Surrogate-model predictions

At the estimated HSE06 level, the 1NN complex of one F atom in an interstitial position with one Al atom in place of a host Si atom in 4H-SiC [P63mc] shows a binding energy for E_F pinned at mid-gap of -0.22 eV.